| compound | symmetry | theory | mean interband ε2 from 800 to 2500 nm |
|---|---|---|---|
| Nd2SiSe | I41/amd | ML-r2SCAN meta-GGA | 17.6 |